To the reader: each result here is what a machine-learned model estimates the named functional would give, not a calculation or measurement. Some random noise has been added.

Surrogate r2SCAN interface segregation energy (referenced to the dopant inside the semiconductor, negative if the best interface site attracts it) for a single Se atom replacing Si placed at the RhGe-on-Si(001) interface (remark: an idealized interface): about -2.3 eV.
In this work, the neutral-pair binding energy (positive when the pair is more stable than its separate neutral parts) for a complex of Pt at an interstitial site and substitutional In on the Si site at nearest-neighbour separation in SiGe (F-43m) at the surrogate HSE06 level is 0.95 eV.
Surrogate HSE06 neutral-pair binding energy for the F-on-O substitution with an interstitial Mo atom as its nearest neighbour in litharge-type SnO: -0.64 eV.
Within surrogate HSE06, the association energy (energy released on pairing, with all species neutral) for one F atom in an interstitial position paired with one Ru atom in place of a host Si atom at nearest-neighbour distance in SiGe comes to 1.19 eV.
Method: surrogate r2SCAN; property: work of separation (relaxed, with the impurity staying on whichever surface gives the lower energy); structure: Cd(0001)/scheelite-type BaWO4(001) with 1.13 ML of F between film and substrate (remark: not checked against measurements); value: 0.5 J/m².
The surrogate r2SCAN result for the relaxed film-substrate work of separation of the Sb(0001)/W2C(111) (ζ-Fe2N structure) junction incorporating S at 0.30 monolayer coverage (remark: not checked against measurements) is 0.7 J/m2.
Result for a defect pair in AlN (P63mc) with the O-on-N substitution next to the Mo_Al substitutional defect, surrogate HSE06 level, pair binding energy (neutral charge states, negative if unbound): about 0.60 eV.
The predicted pair binding energy (energy of the isolated neutral defects minus that of the neutral pair) for the first-neighbour pair formed by the Nb_i defect and one N atom in place of a host As atom in InGaAs2 (P-4m2), using surrogate HSE06, is about 1.5 eV.
At the surrogate HSE06 level, the pair binding energy (energy of the isolated neutral defects minus that of the neutral pair) for Ni at a site normally held by B and a single vanadium interstitial in adjacent positions in the bulk hexagonal BN lattice is 1.76 eV.
The binding energy (drop in energy from two distant neutral defects to one neutral pair) obtained with surrogate HSE06 for GaP containing the Ru interstitial and Se occupying one P site as nearest neighbours is 0.03 eV.
Result for a complex of one B atom in an interstitial position and the V_O defect at nearest-neighbour separation in La2O3, surrogate HSE06 level, binding energy (neutral pair relative to its separate neutral parts, positive if bound): 2.55 eV.
We consider Ta (bcc) on Si(110) with one B atom in place of a host Si atom at the interface (remark: an idealized interface), for which the surrogate r2SCAN segregation energy (minimum dopant energy over interface sites minus its energy within the semiconductor) is -0.2 eV.
For reference, the surrogate HSE06 neutral-pair binding energy (positive when the pair is more stable than its separate neutral parts) for the nearest-neighbour pair of an interstitial B atom and one Te atom in place of a host Si atom in silicon is 1.6 eV.
